Estimates, from a fitted model

# ML-estimated fundamental gap [electronvolts]; ML-estimated thermal conductivity [W/(m K)]; ML-estimated incompressibility [GPa]
Co<sub>0.01</sub>O<sub>3</sub>Sb<sub>1.99</sub> is 3.1, 2.23, 28.2
Cr<sub>0.6</sub>Fe<sub>0.4</sub>Si<sub>2</sub> is 0.40, 7.5, 167
Rb<sub>3</sub>Zr<sub>2</sub>AsSe<sub>11</sub> is 1.6, 0.63, 21.4
H8AlN3F6 (P21/c) is 8.4, 2.36, 29.5
Ba<sub>4</sub>InAgO<sub>8</sub> is 1.7, 1.29, 89
Cs<sub>0.1</sub>Rb<sub>0.9</sub>Ag<sub>5</sub>Se<sub>3</sub> is 0.8, 0.205, 39.8
Cd<sub>0.2</sub>Zn<sub>0.8</sub>S<sub>0.5</sub>Se<sub>0.5</sub> is 2.7, 3.87, 68
fluorine is 6.1, 2.33, 4.01
Mn<sub>0.46</sub>Zn<sub>0.54</sub>SiN<sub>2</sub> is 3.8, 11.3, 196
Cs2Cd0.23Hg5.77S7 is 1.6, 0.472, 36.8
Tb<sub>0.98</sub>Ce<sub>0.02</sub>ScO<sub>3</sub> is 5.5, 2.53, 183
CuInSe<sub>0.13</sub>S<sub>1.87</sub> is 1.4, 3.68, 66
Be<sub>0.4</sub>Zn<sub>0.6</sub>O is 4.6, 16.1, 162
TiCrO<sub>3</sub> is 1.0, 5.00, 179
Mn<sub>2</sub>Te<sub>4</sub>O<sub>11</sub> (No. 14) is 3.0, 2.29, 46.7
Cu3GeTeSe3 is 0.69, 2.14, 66